Estimated by a model fitted to DFT

1. Sc2O3 [Ia-3, No. 206], Pt(i) diffusion, bixbyite, q=+2: ML-predicted HSE06 migration barrier 2.1 eV